* AgScF$_4$ (space group P2$_1$/c, monoclinic): ML-r2SCAN shifted to the HSE06 gap direct absorption onset at α = 1 μm⁻¹ 5.11 eV